N on O's site in MgGaO(LaO3) (Ccc2) (in the growth that favours it most) was studied in ML-r2SCAN with HSE06 band edges (remark: further charges may be stable), where its formation energy E_f of the defect with charge -1 for a Fermi level at the top of the valence band equals 4.64 eV.

The point defect H_i in Li2CdGeTe4 (Pc, no. 7) (growth conditions giving the lowest defect formation energy) was studied in ML-r2SCAN+rVV10 with HSE06 band edges (remark: further charges may be stable), where its formation energy E_f of the defect with charge -1 for a Fermi level at the top of the valence band equals 2.85 eV.

The point defect Zr_i in Nd4Zr3O12 (P1, no. 1) (growth conditions giving the lowest defect formation energy) was studied in ML-r2SCAN with HSE06 band edges (remark: further charges may be stable), where its formation energy E_f of the defect with charge -1 for a Fermi level at the top of the valence band equals 8.00 eV.

The point defect Zr_Y in YTeF (P21/m, no. 11) (growth conditions giving the lowest defect formation energy) was studied in ML-r2SCAN with HSE06 band edges (remark: further charges may be stable), where its formation energy E_f of the defect with charge -1 for a Fermi level at the top of the valence band equals 2.63 eV.

A N-for-Ag substitution in Ag2LiPSe4 (I-4) (growth conditions most conducive to defect formation) was studied in ML-r2SCAN with HSE06 band edges (remark: further charges may be stable), where its formation energy E_f of the defect with charge -1 for a Fermi level at the top of the valence band equals 4.10 eV.

The point defect H_i in Cu3P4S3Br3 (Pnma, no. 62) (growth conditions giving the lowest defect formation energy) was studied in ML-r2SCAN with HSE06 band edges (remark: further charges may be stable), where its formation energy E_f of the defect with charge -1 for a Fermi level at the top of the valence band equals 2.93 eV.

Within ML-r2SCAN with HSE06 band edges, the point defect Cl_S in ruthenium disulfide (Pa-3, no. 205) (growth conditions giving the lowest defect formation energy) (remark: further charges may be stable) is found to have a formation energy E_f of the defect with charge -1 for a Fermi level at the top of the valence band of 3.53 eV.

Within ML-r2SCAN with HSE06 band edges, the point defect V_S in LaCuMg2S4 (Cmcm, no. 63) (growth conditions giving the lowest defect formation energy) (remark: further charges may be stable) is found to have a formation energy E_f of the defect with charge -1 for a Fermi level at the top of the valence band of 5.21 eV.